Machine-learning estimates, not calculations

1. CuAu(001) (P4/mmm) grown on zinc fluoride (101) (P42/mnm): surrogate r2SCAN+rVV10 (remark: this method failed a lab check: work of separation) work of separation 1 J/m²
2. divanadium carbide (110) (Pbcn) grown on molybdenum diselenide (0001) (P63/mmc): surrogate r2SCAN+rVV10 (remark: this method failed a lab check: work of separation) work of separation 1.8 J/m²
3. aluminum(110) (Fm-3m) grown on iron(110) (Im-3m): surrogate r2SCAN+rVV10 work of separation 3.6 J/m²
4. silver(100) (Fm-3m) grown on SrHg(111) (Pm-3m): surrogate r2SCAN+rVV10 work of separation 1.6 J/m²
5. LaCu2(0001) (P6/mmm) grown on arsenic telluride (001) (C2/m): surrogate r2SCAN+rVV10 (remark: this method failed a lab check: work of separation) work of separation 2.2 J/m²
6. rubidium oxide (100) (Fm-3m) grown on BaMg2Sb2(10-11) (P-3m1): surrogate r2SCAN+rVV10 work of separation 0.3 J/m²
7. niobium diboride (0001) (P6/mmm) grown on Co2FeGa(111) (Fm-3m): surrogate r2SCAN+rVV10 work of separation 5.3 J/m²
8. YCu5(0001) (P6/mmm) grown on zirconium silicon selenide (001) (P4/nmm): surrogate r2SCAN+rVV10 work of separation 1.5 J/m²
9. P63/mmc SrIn2P2(0001) on Fm-3m K2Se(111): surrogate r2SCAN+rVV10 work of separation 0.4 J/m²
10. AuSn(10-11) (P63/mmc) grown on Ni3Sn4(100) (C2/m): surrogate r2SCAN+rVV10 work of separation 2.2 J/m²
11. ZrRh3(111) (Pm-3m) grown on cadmium bromide (0001) (P63mc) [4H polytype]: surrogate r2SCAN+rVV10 (remark: this method failed a lab check: work of separation) work of separation 0.6 J/m²
12. HoHg(110) (Pm-3m) grown on HfMo2(100) (Fd-3m): surrogate r2SCAN+rVV10 work of separation 3.2 J/m²
13. pentatitanium trisilicide (10-10) (P63/mcm) grown on dinickel germanide (100) (Pnma): surrogate r2SCAN+rVV10 work of separation 3.9 J/m²
14. Cr5B3(101) (I4/mcm) grown on rubidium fluoride (100) (Fm-3m): surrogate r2SCAN+rVV10 (remark: this method failed a lab check: work of separation) work of separation 0.6 J/m²
15. Fe3Al2Si4(010) (Cmcm) grown on germanium dioxide (01-11) (P3121): surrogate r2SCAN+rVV10 (remark: this method failed a lab check: work of separation) work of separation 2.7 J/m²
16. cadmium oxide (100) (Fm-3m) grown on tin dioxide (110) (P42/mnm): surrogate r2SCAN+rVV10 work of separation 1.6 J/m²